We used a machine-learned model to estimate what the named method would give for every value below; these are not calculations or measurements. Some random noise has been added.

The value we adopt for the ML-predicted HSE06 defect-pair binding energy (all species neutral, positive for attraction) of SiGe, ordered as zinc blende (the real alloy is random) containing a single Al interstitial and substitutional O on the Si site as nearest neighbours is 3.80 eV.
For the 1NN complex of a single Sc atom replacing Si with the Sb_Si substitutional defect in Si (Fd-3m) (remark: all defects neutral), the ML-predicted HSE06 defect-pair binding energy is 1.92 eV.
For Ge (Fd-3m) containing an interstitial F atom attached to a cluster of one B substituted next to a vacancy (remark: all defects neutral), we find the ML-predicted HSE06 interstitial trapping energy to be about 2.6 eV.
Estimated total neutral-cluster binding energy for a monovacancy with one N and two B substituted in its first shell in germanium (ML-predicted HSE06): 1.75 eV.
The ML-predicted HSE06 functional places the binding energy (cost of moving the two defects far apart, all species neutral) for the Cu interstitial as a nearest neighbour of the Ru interstitial in silicon at about 0.8 eV.
With the ML-predicted HSE06 functional, the pair binding energy (energy of the isolated neutral defects minus that of the neutral pair) for the nearest-neighbour configuration of a single Li atom replacing Ge and the Sc-on-Si substitution in SiGe (F-43m) works out to about 3.2 eV.
